MnO$_6$PbSe$_2$ (Pmn2$_1$) by ML-r2SCAN+U → distance to the next conduction band of its spin 0.1 eV
La3Fe2CrO9 (I212121) by ML-r2SCAN+U → distance to the next conduction band of its spin 0.0 eV
Cl$_6$KNp (R$\bar{3}$) by ML-r2SCAN+rVV10 → distance to the next conduction band of its spin 0.0 eV
TlMnScCl6 (C2) by ML-r2SCAN+U+rVV10 → distance to the next conduction band of its spin 0.0 eV
MnAsO2At (P21/m) by ML-r²SCAN → distance to the next conduction band of its spin 0.1 eV
Be$_2$F$_6$Mn (C2/c) by ML-r2SCAN+U → distance to the next conduction band of its spin 1.3 eV
Fr2KEuF6 (Fm-3m) by ML-r²SCAN → distance to the next conduction band of its spin 4.0 eV
HMoO$_2$ (P2$_1$/m) by ML-r2SCAN+U → distance to the next conduction band of its spin 0.1 eV
BrCrSe (Pmmn) by ML-r2SCAN+rVV10 → distance to the next conduction band of its spin 0.0 eV
BeF$_8$MnRb$_2$Tl$_2$ (P2$_1$/m) by ML-r2SCAN+U+rVV10 → distance to the next conduction band of its spin 0.3 eV
Pt7H9CuNO7P2 (P-1) by ML-r2SCAN+rVV10 → distance to the next conduction band of its spin 0.2 eV
Co$_2$Na$_2$O$_3$ (Pnma) by ML-r2SCAN+U → distance to the next conduction band of its spin 0.4 eV
FeHf$_{11}$O$_{24}$ (P1) by ML-r2SCAN+U → distance to the next conduction band of its spin 1.6 eV
Ba2SrZn6Mo3N12 (R3c) by ML-r²SCAN → distance to the next conduction band of its spin 0.0 eV
MoO$_8$Sr$_4$Zn (C2/m) by ML-r2SCAN+U → distance to the next conduction band of its spin 0.2 eV
FeGd$_2$O$_4$ (Cmce) by ML-r²SCAN → distance to the next conduction band of its spin 0.3 eV